Surrogate-model predictions

MnGa(001) [P4/mmm]/Nb2GaC(10-10) [P63/mmc] stack; ML-predicted r²SCAN+rVV10; work of separation: 2.77 J/m²
Pd2Ge(11-21) [P-62m]/LaGa2(0001) [P6/mmm] stack; ML-predicted r²SCAN+rVV10; work of separation: 2.75 J/m²
W(110) on a Nb2C(01−11) substrate; ML-predicted r²SCAN+rVV10 (remark: this method has passed no lab check, and failed one on pairs that react); work of separation: 4.79 J/m²
Nb6C5(11-1) [C2/m]/Y5Si3(10-10) [P63/mcm] stack; ML-predicted r²SCAN+rVV10; work of separation: 3.49 J/m²
LuIr2(111) [Fd-3m]/ScAs(100) [Fm-3m] stack; ML-predicted r²SCAN+rVV10; work of separation: 2.58 J/m²
LiTl(110) [Pm-3m]/YGe3(021) [Cmcm] stack; ML-predicted r²SCAN+rVV10; work of separation: 1.27 J/m²
TiSb2(110) [I4/mcm]/Ag2SeO4(111) [Fddd] stack; ML-predicted r²SCAN+rVV10 (remark: this method failed a lab check: work of separation); work of separation: 1.36 J/m²
Sb(0001) on a B-terminated MoB2(0001) substrate; ML-predicted r²SCAN+rVV10 (remark: this method has passed no lab check, and failed one on pairs that react); work of separation: 0.82 J/m²
YGe(010) [Cmcm]/Ag2BaS2(0001) [P-3m1] stack; ML-predicted r²SCAN+rVV10 (remark: this method failed a lab check: work of separation); work of separation: 1.59 J/m²
Pd4Se(100) [P-421c]/Ca3WO6(10-1) [P21/c] stack; ML-predicted r²SCAN+rVV10 (remark: this method failed a lab check: work of separation); work of separation: 1.3 J/m²
Im-3m Na(110) on Cmcm FeAl6(111); ML-predicted r²SCAN+rVV10; work of separation: 1.04 J/m²
CoSi(100) [P213]/ScN(100) [Fm-3m] stack; ML-predicted r²SCAN+rVV10 (remark: this method failed a lab check: work of separation); work of separation: 2.49 J/m²
I41/amd Sn(100) on P-43m Cu3NbSe4(110); ML-predicted r²SCAN+rVV10 (remark: this method failed a lab check: work of separation); work of separation: 0.72 J/m²
Ir2Si(100) [Pnma]/Nb3Sn(110) [Pm-3n] stack; ML-predicted r²SCAN+rVV10; work of separation: 5.59 J/m²
RbNdSe2(10-14) [R-3m]/TeO2(101) [P41212] stack; ML-predicted r²SCAN+rVV10; work of separation: 0.75 J/m²
Li(110) on Ga2O3(11−20) (corundum structure); ML-predicted r²SCAN+rVV10 (remark: this method failed a lab check: a work of adhesion's change between two substrates); work of separation: 2.48 J/m²